Machine-learning estimates, not calculations

## cubic C (100)/monoclinic MgV$_{2}$O$_{6}$ (10-1) junction
surrogate r²SCAN+rVV10 results
interface separation energy: 0.99 J/m^2

## cubic LaZn (110)/rhombohedral Ge$_{4}$As$_{2}$Te$_{7}$ (0001) junction
surrogate r²SCAN+rVV10 results
remark: this method failed a lab check: work of separation
interface separation energy: 1.46 J/m^2

## P4/mmm FePt(001) on Fd-3m LaRh2(111)
surrogate r²SCAN+rVV10 results
interface separation energy: 3.05 J/m^2

## rhombohedral B$_{13}$C$_{2}$ (0001)/rhombohedral Ba$_{3}$As$_{2}$O$_{8}$ (0001) junction
surrogate r²SCAN+rVV10 results
remark: this method failed a lab check: work of separation
interface separation energy: 2.7 J/m^2